# ML estimates for materials that may not exist (not first-principles results)

[ML-r2SCAN] SrZrFe2Zn2 (P-3m1): ħω_p (intraband, unscreened) = 2.77 eV
[ML-r2SCAN] Y4NiPt5 (C2/m): ħω_p (intraband, unscreened) = 3.28 eV
[ML-r2SCAN] Pd2RhGe (Fmmm): ħω_p (intraband, unscreened) = 3.46 eV
[ML-r2SCAN] La4Y2VMo3N7 (P3m1): ħω_p (intraband, unscreened) = 2.72 eV
[ML-r2SCAN] LaGaZr (P63/mmc): ħω_p (intraband, unscreened) = 3.17 eV
[ML-r2SCAN] CaTaVIr2 (I-4m2): ħω_p (intraband, unscreened) = 3.33 eV
[ML-r2SCAN] DySc3Pt6 (P2/m): ħω_p (intraband, unscreened) = 3.62 eV
[ML-r2SCAN] Hf2Nb3Cu3 (R32): ħω_p (intraband, unscreened) = 3.02 eV
[ML-r2SCAN] F2Pt3GaSn4 (P-4m2): ħω_p (intraband, unscreened) = 4.77 eV
[ML-r2SCAN] La3MgZn8 (R3m): ħω_p (intraband, unscreened) = 3.19 eV
[ML-r2SCAN] Y12SiNiTe6S4 (P42/n): ħω_p (intraband, unscreened) = 2.21 eV
[ML-r2SCAN] Sr2Ca6CuAu (P2/m): ħω_p (intraband, unscreened) = 2.61 eV